Rough figures, taken from calculations and perturbed at random.

With the approximate DFT-HSE06 functional, the metastable donor level (+1/0) below Ec for the vacancy-carbon pair (Va_{O}–C_{O}) in hafnium zirconate (Pc, No. 7, atomically ordered alloy) works out to about 3.08 eV.
Checked the approximate DFT-r2SCAN energy on the Si site in the first atomic layer of Si0.5Ge0.5 relative to the main interface site for carbon substituted for germanium or silicon at the interface of Si0.5Ge0.5 grown on Si(001) (impurity sheet density 1.69×10¹⁴ cm⁻²) (remark: the alloy is an ordered stand-in) and got about 0.1 eV.
In approximate DFT-HSE06, the migration energy (Em) for three-dimensional transport associated with Ni migration by the interstitial mechanism in CdTe (F-43m, zinc-blende, charge 0) (remark: The lowest form's or the saddle's largest moves, in the smaller cell and then in HSE06, add up to over 0.8 Å, so HSE06's value is less sure) is about 0.47 eV.
The approximate DFT-HSE06 result for the migration energy (Em) for three-dimensional transport of migration of the tantalum interstitial in gallium(III) phosphide (neutral charge state, unpaired electrons: 1) (remark: The search reached its limit of time before it had tried every likely hop, so a lower path is likelier than usual; If the spin changes on the way, to 3 unpaired electrons, the barrier in r2SCAN could be as low as 1.66 eV; If the spin changes on the way, to 3 unpaired electrons, the barrier in HSE06 could be as low as 1.70 eV) is about 1.73 eV.
Modelling a-Ti0.50Si0.50/Si interface model 10 with Ga_Si in plane 2 (site 1, 4 Si in the first shell) with approximate r²SCAN (VASP, relaxed), one finds that the segregation energy relative to the bulk is -0.61 eV.
Modelling the silicon-nitrogen pair (Si_{Ge}–N_{O}) in quartz-type germanium oxide with approximate DFT-HSE06, one finds that the donor level (+1/0) below Ec is about 4.24 eV.
For the tantalum-fluorine pair (Ta_{Sn}–F_{O}) in rutile stannic oxide (P42/mnm, No. 136), the approximate DFT-HSE06 pairing energy (p-type limit, EF = Ev, positive = bound) is -0.45 eV.
Entry for MoSe2 monolayer supported on Ta(110): approximate r²SCAN+rVV10 unrelaxed separation energy per unit area = 1.34 J/m².
The transition level (+1/-1) above Ev that approximate DFT-r2SCAN assigns to Ge on Si's site next to interstitial F in 4H-SiC (P63mc) is about 0.40 eV.
The table lists the approximate DFT-HSE06 metastable donor level (+1/0) below Ec for Al on La's site next to Hf on La's site in hexagonal La2O3 (P-3m1) as 0.6 eV.
Estimated work of separation for the ZrSi2(001)–Tl(0001) interface (approximate r²SCAN+rVV10): 1.7 J/m².
The approximate DFT-r2SCAN number for the migration energy along [1 -1 -1] of N migration by the vacancy mechanism in Y3Al5O12 (Ia-3d, garnet, on O's site, paired with a vacancy of O, charge -1) (remark: At the highest saddle the closed shell isn't the lowest electronic state) is about 3.77 eV.
The approximate DFT-r2SCAN number for the lowest site segregation energy ΔE_seg of N in Ni at 650 K is -1.09 eV.
